Output of a DFT surrogate for known or invented materials (not calculations):

Calculations on CaY3Si16Ag4 in Fmmm with ML-r2SCAN yield a reflectivity at 650 nm of 52.9 %. Calculations on non-crystalline SnOxNy (N/(N+O) = 0.56) with ML-r2SCAN+rVV10 (remark: a learned potential made the glass) yield a mean number of nearest neighbours around a cation of 5.18. With ML-r2SCAN, we obtain for monoclinic Mg2GaAl in C2/c, monoclinic a reflectivity at 450 nm of 83.2 %. With ML-r2SCAN, we obtain for monoclinic Ba2HfGePdO8 in P21/c, monoclinic a K/μ of 2.18. With ML-r2SCAN, we obtain for rhombohedral Sc4Zr2FeAl in R-3m, rhombohedral an interband contribution to ε2 at 0.75 eV of 46.3. Calculations on a Ca vacancy in tetragonal BaCaSe2 in P4/nmm, tetragonal (defect formation energy minimized over growth conditions) with ML-r2SCAN+rVV10 with HSE06 band edges (remark: further charges may be stable) yield a charge-state +1 formation energy (EF at the VB maximum) of 2.14 eV. With ML-r2SCAN+U, we obtain for trigonal Ba3MnSn2O9 in P-3m1, trigonal (300 K) a v_median of heat-carrying phonons of 3.36 km/s. Calculations on orthorhombic Pa3Mn2Fe3 in Cmcm, orthorhombic with ML-r2SCAN yield a density of 11.5 g/cm^3.